Neural-network predictions (not first-principles results):

When Rb2PdP2 (Cmcm) is calculated with ML-r2SCAN+rVV10, the hole mass is 0.9 m_e.

We ran ML-r2SCAN+rVV10 on Sr2SiS4 (Ama2) and found that its hole mass is 1.8 m_e.

We ran ML-r2SCAN meta-GGA on gallium orthoniobate (P21/c) and found that its hole mass is 2.1 m_e.

When GaAgSb2Se2S3 (Pmc21) is calculated with ML-r2SCAN+rVV10, the hole mass is 1.2 m_e.

We ran ML-r2SCAN+rVV10 on yttrium thiophosphate (P-62m) and found that its hole mass is 1.6 m_e.

When BeNiAl4O8 (P63mc) is calculated with ML-r2SCAN+U, the hole mass is 7 m_e.

We ran ML-r2SCAN+U on MnO(AsO4) (C2/c) and found that its hole mass is 3 m_e.

When La6RhO12 (R-3) is calculated with ML-r2SCAN meta-GGA, the hole mass is 8 m_e.

We ran ML-r2SCAN+U on Mg4O(PO4)2 (P21/c) and found that its hole mass is 12 m_e.

We ran ML-r2SCAN meta-GGA on Ca2HfSi2O8 (C2/m) and found that its hole mass is 4 m_e.

We ran ML-r2SCAN meta-GGA on CaPtF5 (C2/c) and found that its hole mass is 1.1 m_e.

We ran ML-r2SCAN meta-GGA on KNaH2O2 (Cm) and found that its hole mass is 8 m_e.